Formula  Symmetry  System  Functional  Remark  Charge-state +2 formation energy (E_F at the VB maximum) [eV]
cubic Cd3MgS4  P-43m, cubic  S_i defect, in the growth that favours it most  ML-r2SCAN with HSE06 band edges  further charges may be stable  0.7
tetragonal Ca2SeS  P4/mmm, tetragonal  Ca_i defect, in the growth that favours it most  ML-r2SCAN with HSE06 band edges  further charges may be stable  -1.0
monoclinic SrAl2Ge2O8  P2_1/c, monoclinic  O_i defect, in the growth that favours it most  ML-r2SCAN with HSE06 band edges  further charges may be stable  1.5
Al2Ge2O7  C2/c  Co on Al's site, in the growth that favours it most  ML-r2SCAN with HSE06 band edges  further charges may be stable  -0.6
rhombohedral Li8TaNb7O24  R3, rhombohedral  Cu_O defect, in the growth that favours it most  ML-r2SCAN with HSE06 band edges  further charges may be stable  -3.8
tetragonal In2MoO6  P4_2/mnm, tetragonal  V_In defect, in the growth that favours it most  ML-r2SCAN with HSE06 band edges  further charges may be stable  1.8
tetragonal HgMoTeO6  P-42_1m, tetragonal  V_O defect, in the growth that favours it most  ML-r2SCAN+rVV10 with HSE06 band edges  further charges may be stable  -3.3
BaBi2B2O7  R32  Tb on Bi's site, in the growth that favours it most  ML-r2SCAN with HSE06 band edges  further charges may be stable  0.6